Machine-learning estimates, not calculations

2H-WS2 (P63/mmc), nearest-neighbor pair of substitutional I on the S sublattice and a C atom occupying a W site
functional: ML-predicted HSE06
pair binding energy (C_W(-2) + I_S(+1) → C_W–I_S(-1)): 1.57 eV

ZrO2 (P42/nmc), S interstitial in charge state +2, tetragonal
functional: ML-estimated r2SCAN
diffusion barrier: 1.3 eV